Estimates for ideal, clean interfaces

TiW(110) [bcc (110)] deposited on LaSe(100)
functional: ML-r2SCAN+rVV10
work of separation: 1.96 J/m²

orthorhombic perovskite BaTiO3(100) deposited on MgSe2(100)
functional: ML-r2SCAN+rVV10
work of separation: 0.56 J/m²